Ga2BeTe4 (I-4) / ML-r2SCAN+rVV10 / effective mass of holes 0.4 m_0